Values estimated by a neural network for possibly hypothetical materials.

ML-r2SCAN+rVV10 gives R-3m RbHoS2(10-14) on Fm-3m LaP(100), fit 2 (remark: this method failed a lab check) a work of separation (WoS) of 0.71 J/m².
ML-r2SCAN+rVV10 predicts that FePd(001) deposited on HfGeO4(001) (remark: this method failed a lab check) has a work of separation (WoS) of 1.87 J/m².
ML-r2SCAN+rVV10 predicts that NbB(010) deposited on BaZrN2(001) (remark: this method failed a lab check) has a work of separation (WoS) of 1.73 J/m².
ML-r2SCAN+rVV10 gives Bi4Se3(0001) deposited on monoclinic HfO2(111) (remark: this method failed a lab check) a work of separation (WoS) of 0.38 J/m².
ML-r2SCAN+rVV10 gives Ti2GaN(0001) deposited on NbO2(100) (remark: this method failed a lab check) a work of separation (WoS) of 3.45 J/m².
ML-r2SCAN+rVV10 gives SrF2(111) deposited on RbYS2(10-14) (remark: this method failed a lab check) a work of separation (WoS) of 0.57 J/m².
ML-r2SCAN+rVV10 predicts that InTaO4(110) deposited on LaSF(001) (remark: this method failed a lab check) has a work of separation (WoS) of 0.97 J/m².
ML-r2SCAN+rVV10 predicts that CuBr(110) deposited on SrSb2O6(10-11) (remark: this method failed a lab check) has a work of separation (WoS) of 0.55 J/m².
ML-r2SCAN+rVV10 gives YZn(111) deposited on SrHg(111) (remark: this method failed a lab check) a work of separation (WoS) of 1.95 J/m².
ML-r2SCAN+rVV10 gives As2Te3(001) deposited on BaSnF6(11-20) (remark: this method failed a lab check) a work of separation (WoS) of 0.20 J/m².
ML-r2SCAN+rVV10 gives LaZn(100) deposited on Ti3Al(10-10), fit 4 (remark: this method failed a lab check) a work of separation (WoS) of 3.22 J/m².
ML-r2SCAN+rVV10 predicts that Bi2Se3(0001) deposited on SrMg2As2(0001) (remark: this method failed a lab check) has a work of separation (WoS) of 0.46 J/m².
ML-r2SCAN+rVV10 gives MoSi2(110) deposited on CaI2(0001) (remark: this method failed a lab check) a work of separation (WoS) of 0.34 J/m².
ML-r2SCAN+rVV10 predicts that Sr3SiO(010) deposited on Rb2Se(111) (remark: this method failed a lab check) has a work of separation (WoS) of 0.59 J/m².
ML-r2SCAN+rVV10 predicts that BaHfN2(001) deposited on Cu2ZnGeTe4(001) (remark: this method failed a lab check) has a work of separation (WoS) of 1.28 J/m².
ML-r2SCAN+rVV10 predicts that SrCN2(11-20) deposited on RbSmSe2(10-11) (remark: this method failed a lab check) has a work of separation (WoS) of 0.50 J/m².
ML-r2SCAN+rVV10 gives CaGeN2(001) deposited on InP(100) (remark: this method failed a lab check) a work of separation (WoS) of 2.66 J/m².
ML-r2SCAN+rVV10 predicts that ScAs(100) deposited on NaBr(100) (remark: this method failed a lab check) has a work of separation (WoS) of 0.46 J/m².
ML-r2SCAN+rVV10 gives Ca(111) deposited on ZnTiO3(0001) (remark: this method failed a lab check) a work of separation (WoS) of 2.63 J/m².
ML-r2SCAN+rVV10 predicts that Ag(111) deposited on HfGe2(021) (remark: this method failed a lab check) has a work of separation (WoS) of 1.74 J/m².
ML-r2SCAN+rVV10 predicts that KLuS2(0001) deposited on AgAlSe2(110), fit 2 (remark: this method failed a lab check) has a work of separation (WoS) of 0.23 J/m².
ML-r2SCAN+rVV10 predicts that Rb2PtS2(011) deposited on Cu2SiS3(010) (remark: this method failed a lab check) has a work of separation (WoS) of 0.39 J/m².
ML-r2SCAN+rVV10 gives Sr3P2O8(0001) deposited on PtSe2(0001) (remark: this method failed a lab check) a work of separation (WoS) of 0.35 J/m².
ML-r2SCAN+rVV10 predicts that Ta3B2(111) deposited on rhombohedral MoS2(0001) (remark: this method failed a lab check) has a work of separation (WoS) of 1.69 J/m².